Rough figures, taken from calculations and perturbed at random

Calculations on H_i^+1 in SiC (P63mc) (4H) with approximate r2SCAN yield a diffusion barrier (within the (0 0 1) plane) of 0.39 eV.
With approximate HSE06, we obtain for Cr atom at an interstitial site [0] in HfZrO4 (Pc) (ordered ferroelectric, unpaired electrons: 2) (remark: If the spin changes on the way, to 4 unpaired electrons, the barrier in r2SCAN could be as low as 1.94 eV; If the spin changes on the way, to 4 unpaired electrons, the barrier in HSE06 could be as low as 1.79 eV) a long-range migration barrier (along [1 0 0]) of 2.26 eV.
With approximate HSE06, we obtain for the first-neighbour pair formed by a single Zr vacancy and the H_i defect in monoclinic ZrO2 (remark: the host may rearrange around v_Zr–H_i(+1); the host may rearrange around v_Zr(0); v_Zr can rearrange into a lower defect) a binding energy (positive if they attract) (v_Zr(0) + H_i(+1) → v_Zr–H_i(+1)) of 1.82 eV.
With approximate HSE06, we obtain for a single Ga vacancy directly beside one H atom in an interstitial position in β-Ga2O3 (remark: v_Ga–H_i can rearrange into a lower defect) a ε(-1/-2) above the valence band maximum of 1.84 eV.
Calculations on the Be_Ga-Mn_Ga pair in wurtzite GaN with approximate HSE06 yield a binding energy of the complex formed via Be_Ga(-1) + Mn_Ga(-1) → Be_Ga–Mn_Ga(-2) of -0.14 eV.